A fitted model's guesses for real and hypothetical materials (not first-principles results):

Calculations on Ti4Zn3HgO12 [P312, no. 149] with ML-r²SCAN yield a bulk elastic modulus of 183 GPa.
With ML-r²SCAN+D3, we obtain for Ge–Si–Sb–S glass (53 at.% Ge, 13 at.% Si, 14 at.% Sb and 20 at.% S) (remark: a learned potential made the glass) an estimated band gap Eg excluding band-tail states of 1.3 eV.
With ML-r²SCAN+rVV10, we obtain for monolayer GaSe on Ag(110) an unrelaxed separation energy per unit area of 0.5 J/m².
Calculations on ScPdB [P-1] with ML-PBEsol with spin–orbit coupling yield an intrinsic resistivity at 300 K of 48 uOhm cm.